Surrogate-model predictions

Formula	Case	Theory	Result
monoclinic HfO2	Sn atom occupying a Hf site next to an extra, interstitial Mn atom	ML-HSE06	reaction energy gain for Sn_Hf(-2) + Mn_i(0) → Sn_Hf–Mn_i(-2) 0.44 eV
monoclinic zirconium(IV) oxide	defect pair of a vanadium interstitial defect and Re substituting for Zr	surrogate HSE06	association energy for Re_Zr^-1 + vanadium_i^-1 -> (Re_Zr–vanadium_i)^-2 (energy released on pairing) 1.34 eV